Machine-learning estimates

When orthorhombic silicon disulfide (010) deposited on chalcopyrite copper aluminum ditelluride (001) is calculated with ML-r2SCAN+rVV10 with HSE06 band edges, the VBM of SiS2 relative to CuAlTe2 is -0.90 eV.